According to ML-r2SCAN+rVV10 with HSE06 band edges, interstitial Ga in Ga2Si4O11 (space group P-1) (in the growth that favours it most) (remark: further charges may be stable) has a midgap formation energy of 2.78 eV.

At the ML-r2SCAN+rVV10 level, hafnium-carbon-hydrogen glass (53 at.% Hf, 23 at.% C and 24 at.% H, density 1.983 g/cm³) (remark: a learned potential made the glass) shows a ΔE_form of -0.55 eV per atom.

According to ML-r2SCAN+U, Co3Mo2F13 (space group C2/c) has a hole eff. mass of 19.1 mₑ.

According to ML-r2SCAN+rVV10 with HSE06 band edges, Bi on Li's site in Li3Th2Bi6Se9Cl11 (space group P21/m) (remark: further charges may be stable) has an ε(+/0) − E_v of 1.69 eV.